Machine-learning estimates, not calculations

{"formula": "film of ζ-Fe2N-type W2C(101) on cubic SrS(100)", "xc": "estimated r²SCAN+rVV10", "remark": "this method failed a lab check: work of separation", "work of separation [J/m²]": 1.23}
{"formula": "film of monoclinic MoTe2(001) on cubic CuBr(110)", "xc": "estimated r²SCAN+rVV10", "remark": "this method failed a lab check: work of separation", "work of separation [J/m²]": 0.21}
{"formula": "film of cubic Ca(111) on tetragonal ScVO4(100)", "xc": "estimated r²SCAN+rVV10", "remark": "this method failed a lab check: work of separation", "work of separation [J/m²]": 2.06}
{"formula": "film of 3C-Ag(111) on wolframite-type ZnWO4(110)", "xc": "estimated r²SCAN+rVV10", "remark": "this method failed a lab check: work of separation", "work of separation [J/m²]": 0.77}